Properties predicted by machine learning for known or invented materials (not calculations):

According to ML-DFT-r2SCAN, Sr2GeS2O10 (#1) has an αel of 17 Å³ per formula unit.